Machine-learning estimates, not calculations

Formula, Symmetry, System, Functional, Remark, Result
"crystalline InGaZnO4, with Ga and Zn ordered in rows", -, As replacing a Zn atom next to a Mn_In substitution, surrogate HSE06, shallow levels aren't counted, transition level below conduction band (+3/+2) 1.28 eV
ZnTe, F-43m, nearest-neighbor pair of a Cu_i interstitial and Sn on the Zn site, surrogate HSE06, shallow levels aren't counted, distance of the +3/+1 level below the conduction band 1.72 eV
bixbyite Y2O3, -, substitutional P on the Y site in the first coordination shell of Al on the Y sublattice, ML-predicted HSE06, shallow levels aren't counted, -2/-3 transition level relative to the CBM (downward) 0.36 eV
HfZrO4, Pc, "P replacing a Zr atom paired with substitutional Re on the Zr sublattice, an ordered alloy", surrogate HSE06, shallow levels aren't counted, -3/-4 thermodynamic level below the CBM 0.48 eV
zinc-blende InP, -, As on In's site next to La on In's site, ML-HSE06, shallow levels aren't counted, charge transition level (+1/0) below the conduction band minimum 0.52 eV
rhombohedral LaAlO3, -, Ga_Al substitutional defect with the Hf-on-Al substitution as its nearest neighbour, estimated HSE06, shallow levels aren't counted, E_C − ε(+2/+1) 5.31 eV
h-BN, -, extra H atom between lattice sites adjacent to P substituting for B, ML-estimated HSE06, shallow levels aren't counted, energy of the +3/+1 transition below the conduction band bottom 5.52 eV
wurtzite AlN, -, Sn_Al-Te_N pair, ML-predicted HSE06, shallow levels aren't counted, +3/+2 level below the conduction band minimum 5.55 eV
wurtzite ZnO, -, N_O-Ta_Zn complex, ML-HSE06, shallow levels aren't counted, CBM-referenced depth of ε(+2/+1) 0.19 eV
cubic diamond (C), -, Bi replacing a C atom paired with S on the C site, ML-HSE06, shallow levels aren't counted, charge transition level (-1/-2) below the conduction band minimum 0.24 eV
"SiGe, ordered as zinc blende (the real alloy is random)", -, nearest-neighbour pair of an interstitial H atom and one Ga atom in place of a host Ge atom, ML-estimated HSE06, shallow levels aren't counted, charge transition level (0/-2) below the conduction band minimum 0.06 eV